Approximate values from a learned model

We ran ML-r2SCAN+rVV10 with HSE06 band edges on the graphite–single-layer WSi₂N₄ interface (remark: this method failed a lab check) and found that its Schottky barrier Φn is 1.62 eV.
We ran ML-r2SCAN+rVV10 with HSE06 band edges on the HfSiS–single-layer ZrNCl interface (remark: this method failed a lab check) and found that its Schottky barrier Φn is 0.30 eV.